Surrogate-model predictions for known or invented materials (not simulated directly):

Task: estimate the ML-r²SCAN+rVV10 result for Bi6La5Ca in P4/mmm, tetragonal.
Answer: bulk modulus 49.8 GPa

Task: estimate the ML-r²SCAN+rVV10 with HSE06 band edges result for monolayer BiOCl on Ti2CCl2 (remark: this method failed a lab check).
Answer: electron barrier 0.04 eV